Rough figures, taken from calculations and perturbed at random.

Approximate r2SCAN+rVV10 with HSE06 band edges | MoSe2/SnSb2Te4 bilayer (remark: this method failed a lab check: barrier for holes) | Ev(SnSb2Te4) - Ev(MoSe2) | 0.7 eV
The short answer is that the approximate r2SCAN+rVV10 with HSE06 band edges Ev(SiH) - Ev(HfS2) for HfS2 on SiH (remark: this method failed a lab check: barrier for holes) is about 1.55 eV.
For the Ev(MoTeS) - Ev(WSi2N4) for WSi2N4/MoTeS bilayer (remark: this method failed a lab check: barrier for holes), the approximate r2SCAN+rVV10 with HSE06 band edges value is -0.99 eV.
The approximate r2SCAN+rVV10 with HSE06 band edges number for the Ev(PtSeTe) - Ev(PdS2) of PdS2/PtSeTe bilayer (remark: this method failed a lab check: barrier for holes) is about 1.33 eV.
Checked the approximate r2SCAN+rVV10 with HSE06 band edges Ev(MoS2) - Ev(PtSTe) for PtSTe/MoS2 bilayer (remark: this method failed a lab check: barrier for holes) and got about -1.4 eV.
In approximate r2SCAN+rVV10 with HSE06 band edges, the Ev(BiOI) - Ev(HfS3) associated with HfS3/BiOI bilayer (remark: this method failed a lab check: barrier for holes) is about 0.0 eV.
